A fitted model's guesses for known or invented materials:

ML-r2SCAN meta-GGA predicts that Cs₂Fr₂Hg₃O₅ (cesium francium mercury oxide) (space group P1̄) has a mean κ_lat at 300 K with no phonon–isotope scattering (r2SCAN phonon BTE) of 0.60 W/mK.

ML-RPBE gives a (0001) slab of Zr₃PbB₅ (zirconium lead boride) (space group P6̄m2) a DFT-RPBE adsorption energy E_ads of H of 0.16 eV.

ML-r2SCAN with hybrid band edges gives a film of a-La₀.₇Sc₀.₃O₁.₅ on GaN (remark: a learned potential made the glass; this method failed a lab check) an electron barrier height of 1.74 eV.

ML-r2SCAN with HSE06's shift gives non-crystalline Ta₀.₉₃Sc₀.₀₇O₂.₄₃ (remark: a learned potential made the glass; this method failed a lab check) an estimated Tauc gap energy ET of 4.68 eV.